* ScZr5Rh6 (Cmmm): ML-DFT-r2SCAN (remark: without LO-TO splitting) highest optical phonon frequency at Γ 223 cm^-1
* monolayer Sb2Te3 on MoSi2(110): ML-r2SCAN+rVV10 with HSE06 band edges (remark: this method failed a lab check) E_c − E_F at the interface -0.24 eV
* LaYO3(100)/Si(110) heterojunction, lattice match 2: ML-r2SCAN+rVV10 with HSE06 band edges valence-band offset (film minus the substrate) -3.41 eV
* SrZr0.75Ge0.25O3/La0.5Bi0.5ScO3 on PbSnO3(001): an ML model of a dielectric-dependent hybrid + spin-orbit coupling (remark: this method failed a lab check) valence-band offset (first layer minus the second layer) -1.14 eV
* Sc0.8Ti0.2O1.16N0.29/GaN insulator-semiconductor interface: ML-r2SCAN with hybrid band edges (remark: a learned potential made the glass; this method failed a lab check) conduction band discontinuity (insulator minus the semiconductor) 1.02 eV
* Cu4Ni5S (C2/m): ML-DFT-r2SCAN Drude plasma energy ħΩ_p 3.53 eV
* amorphous In22S12Se58Te8: ML-DFT-r2SCAN (remark: a learned potential made the glass) static dielectric constant 17.7
* Al7GeS8Br7Cl2 (P-1): ML-DD-RSH-CAM with spin-orbit coupling estimated band gap 4.75 eV
* KSnN (P2): ML-DFT-r2SCAN E_form -0.20 eV per atom
* TaAs(103) contact on GaP(110): ML-r2SCAN+rVV10 with HSE06 band edges (remark: this method failed a lab check) E_c − E_F at the interface 1.17 eV
* junction between β-Ga2O3 and β-Ga1.75Al0.25O3, coherently strained to (001)-oriented β-AlIn0.25Ga0.75O3: an ML model of a dielectric-dependent hybrid + spin-orbit coupling (remark: this method failed a lab check) valence-band offset (first layer minus the second layer) -0.01 eV
* C14H14N4S2 (P2_1/c): ML-r2SCAN+rVV10 average electron effective mass 4.5 m0